# ML estimates for real and hypothetical materials

ScSnO₄ [No. 2], temperature: 300
functional: ML-r²SCAN+D4
direction-averaged phonon thermal conductivity of the isotopically pure crystal at 300 K from the Boltzmann transport equation with r2SCAN: 9.5 W/(m·K)

Hf₂Si₃MnO₁₂ [No. 35]
functional: ML-r²SCAN
direction-averaged phonon thermal conductivity of the isotopically pure crystal at 300 K from the Boltzmann transport equation with r2SCAN: 7.8 W/(m·K)

Ba₃InSb₃P₄O₂₂ [No. 2], at 300 K
functional: ML-r²SCAN
monoisotopic lattice thermal conductivity: 1.68 W/(m·K)

Ca₂SiAg₃P₃ [No. 33]
functional: ML-r²SCAN+rVV10
direction-averaged phonon thermal conductivity of the isotopically pure crystal at 300 K from the Boltzmann transport equation with r2SCAN: 1.18 W/(m·K)

Hg₂TeO₄ [No. 41], at 300 K
functional: ML-r²SCAN
monoisotopic lattice thermal conductivity: 1.33 W/(m·K)

BiSb₃Te₆ [No. 62], at 300 K
functional: ML-r²SCAN+rVV10
monoisotopic lattice thermal conductivity: 0.68 W/(m·K)

Pb3O2(SO4) [Cmcm], at 300 K
functional: ML-r²SCAN+rVV10
monoisotopic lattice thermal conductivity: 0.84 W/(m·K)

CoAlO₃ [No. 161]
functional: ML-r²SCAN
direction-averaged phonon thermal conductivity of the isotopically pure crystal at 300 K from the Boltzmann transport equation with r2SCAN: 51 W/(m·K)

Cd8SbAsP2I4 [P1], temperature: 300
functional: ML-r²SCAN+rVV10
direction-averaged phonon thermal conductivity of the isotopically pure crystal at 300 K from the Boltzmann transport equation with r2SCAN: 0.42 W/(m·K)

La₂Mg₃Si₃As₈ [No. 71], at 300 K
functional: ML-r²SCAN+rVV10
monoisotopic lattice thermal conductivity: 1.58 W/(m·K)

CsCd₂AlTe₄ [No. 152], temperature: 300
functional: ML-r²SCAN
direction-averaged phonon thermal conductivity of the isotopically pure crystal at 300 K from the Boltzmann transport equation with r2SCAN: 0.47 W/(m·K)

YSbSe3 [R-3], at 300 K
functional: ML-r²SCAN+rVV10
monoisotopic lattice thermal conductivity: 1.78 W/(m·K)